Learned estimates of DFT results for known or invented materials.

ML-r2SCAN meta-GGA run on KNaSc2Ag(BO3)3 in Ima2 finished: shear modulus μ = 43.2 GPa
ML-r2SCAN meta-GGA run on amorphous W64Co10B10Si16 (remark: a learned potential made the glass) finished: formation energy per atom = 0.14 eV per atom
ML-r2SCAN, quasi-harmonic to first order run on YMn3Cu2 in P6/mmm finished: α_V/3 at 300 K (r2SCAN) = 14.3 ×10⁻⁶ K⁻¹
ML-r2SCAN meta-GGA run on MoZn4Ga3 in I4/mmm finished: bulk modulus K = 113 GPa
ML-r2SCAN+rVV10 run on La(001)/Ti-terminated Ti3AlC2(0001) (remark: this method failed a lab check) finished: interfacial work of separation = 2.57 J m-2
ML-r2SCAN meta-GGA run on AmB2C in Pmma finished: plasma energy ħω_p = 2.24 eV
an ML model of a dielectric-dependent hybrid+SOC run on AgTaxSb1−xO3 (x = 0.75)/CaxPb1−xSnO3 (x = 0.5) heterostructure, (001) orientation, at the in-plane lattice constant of KNbO3 (remark: this method failed a lab check) finished: conduction band step from AgTa0.75Sb0.25O3 to Ca0.5Pb0.5SnO3 = 0.43 eV
ML-r2SCAN+rVV10 run on Sr5In3B2Sb5 in P4/mmm finished: ΔE_f = -0.71 eV per atom
an ML model of a dielectric-dependent hybrid+SOC run on β-AlInxGa1−xO3 (x = 0.5)/β-(AlxGa1−x)2O3 (x = 0.75) heterostructure, (001) orientation, at the in-plane lattice constant of β-Al1.25Ga0.75O3 (remark: this method failed a lab check) finished: conduction band step from β-AlIn0.5Ga0.5O3 to β-Al1.5Ga0.5O3 = 1.40 eV
ML-DFT (PBEsol) run on BaAg4Ge2 in P21/m finished: bulk modulus K = 69 GPa
ML-r2SCAN with HSE06's shift run on amorphous TiO2-Ta2O5-Nb2O5-La2O3 (18.4 mol% Ta2O5, 15.6 mol% Nb2O5 and 7.8 mol% La2O3, balance TiO2) (remark: a learned potential made the glass; this method failed a lab check) finished: estimated E_Tauc = 4.22 eV
ML-r2SCAN meta-GGA run on Y6CoAs2 in P-62m, (11-21) surface finished: specific surface energy = 1.02 J m-2
ML-r2SCAN+rVV10 with HSE06 band edges run on R-3m NiBr2(0001) on R-3c Al2O3(11-23) finished: valence band step from Al2O3 to NiBr2 = -0.18 eV
ML-r2SCAN meta-GGA run on Nb3Ge(110) slab in P42/n finished: work function φ = 3.69 eV
ML-r2SCAN meta-GGA run on VIr3/diamond(111) interface finished: interface energy E_int = 3.90 J m-2
ML-r2SCAN meta-GGA run on ordered Cd0.5Zn0.5Cl2(100) slab in I41cd finished: ionization potential (IP) = 7.69 eV